Machine-learning estimates, not calculations

compound & space group & system & theory & remark & result \\
\hline
hexagonal BN & - & Hf-O pair (Hf(B)–O(N)) & ML-predicted HSE06 hybrid DFT & shallow levels aren't counted & transition level below conduction band (+1/0) 2.64 eV \\
diamond (C) & - & Se-Co pair (Se(C)–Coᵢ) & ML-HSE06 hybrid DFT & shallow levels aren't counted & transition level above valence band (+2/+1) 1.46 eV \\
baddeleyite-type HfO₂ & - & C-F pair (C(Hf)–F(O)) & ML-predicted HSE06 hybrid DFT & shallow levels aren't counted & transition level above valence band (-3/-5) 5.27 eV \\
monoclinic HfZrO₄ & Pc & Na-Si pair (Na(Zr)–Si(Hf)), ordered alloy & ML-estimated HSE06 hybrid DFT & shallow levels aren't counted & transition level above valence band (0/-1) 1.03 eV \\